Compound & Symmetry & System & Theory & E_form [eV] \\
\hline
orthorhombic MgNd2Se4 & #62 & neutral Se vacancy defect (VSe), Se-rich chemical potentials & ML-r²SCAN+rVV10 & 4.37 \\